Surrogate-model predictions

{"compound": "anatase (TiO2)", "system": "Y on Ti's site next to interstitial Na", "method": "ML-estimated HSE06", "remark": "shallow levels aren't counted", "+1/0 thermodynamic level (from VBM) [eV]": 0.9}
{"compound": "wurtzite BeO", "system": "Sc on Be's site next to interstitial Na", "method": "estimated HSE06", "remark": "shallow levels aren't counted", "0/-1 level relative to the VBM [eV]": 8.67}
{"compound": "YF3", "space_group": "Pnma", "system": "+1 state of As(i), orthorhombic", "method": "ML-estimated r2SCAN", "diffusion barrier [eV]": 0.98}
{"compound": "zinc-blende GaAs", "space_group": "F-43m", "system": "Cl on the As sublattice and Zr on the Ga sublattice on neighbouring sites", "method": "ML-HSE06", "binding energy of the pair in charge state +3 [eV]": -0.47}
{"compound": "Si-I", "system": "N-on-Si substitution with a single Ag atom replacing Si as its nearest neighbour", "method": "estimated HSE06", "remark": "shallow levels aren't counted", "energy of the +1/0 transition above the valence band top [eV]": 0.19}
{"compound": "4H-SiC", "system": "Mn on C's site next to P on Si's site", "method": "ML-estimated HSE06", "remark": "shallow levels aren't counted", "E(+1/0) − E_VBM [eV]": 1.52}
{"compound": "polar orthorhombic HfO2", "system": "N_O-V_Hf pair", "method": "ML-predicted HSE06", "neutral complex dissociation energy [eV]": 4.45}
{"compound": "wurtzite AlN", "system": "nearest-neighbour pair of one Si atom in place of a host N atom and the Cd_Al substitutional defect", "method": "ML-HSE06", "binding energy (attraction positive) for Cd_Al(-1) + Si_N(+1) → Cd_Al–Si_N(0) [eV]": 1.1}
{"compound": "wurtzite ZnO", "space_group": "P63mc", "system": "substitutional Sc on the Zn site directly beside C on the O sublattice", "method": "ML-estimated HSE06", "binding energy associated with C_O(+2) + Sc_Zn(+1) → C_O–Sc_Zn(+3) [eV]": -0.93}
{"compound": "α-quartz SiO2", "system": "Br substituting for O with Mg occupying one Si site as its nearest neighbour", "method": "ML-HSE06", "energy lowering upon pairing, Br_O(+1) + Mg_Si(+1) → Br_O–Mg_Si(+2) [eV]": 2.39}
{"compound": "monoclinic ZrO2", "system": "Al on Zr's site next to P on Zr's site", "method": "surrogate HSE06", "association energy for Al_Zr(-1) + P_Zr(-1) → Al_Zr–P_Zr(-2) [eV]": 0.28}
{"compound": "C", "space_group": "Fd-3m", "system": "complex of arsenic substituting for carbon and a nickel atom at an interstitial site", "method": "ML-HSE06", "binding energy (Fermi level at the valence band's top) [eV]": -1.26}
{"compound": "crystalline InGaZnO4, with Ga and Zn ordered in rows", "system": "Si on O's site next to Ta on Zn's site", "method": "estimated HSE06", "remark": "shallow levels aren't counted", "ε(+5/+3) referenced to the valence band edge [eV]": 0.91}
{"compound": "cubic Y2O3", "space_group": "Ia-3", "system": "Mn on Y's site next to Mo on Y's site", "method": "surrogate HSE06", "remark": "shallow levels aren't counted", "transition level below conduction band (0/-1) [eV]": 1.46}
{"compound": "zinc-blende InP", "system": "lithium in place of one indium atom beside boron substituting for indium", "method": "estimated HSE06", "remark": "shallow levels aren't counted", "ε(-1/-2) referenced to the valence band edge [eV]": 0.49}
{"compound": "HfZrO4", "space_group": "Pc", "system": "substitutional Ga on the Hf site and Sc substituting for Zr side by side, an ordered alloy", "method": "ML-HSE06", "binding energy with pair and constituents neutral [eV]": 0.81}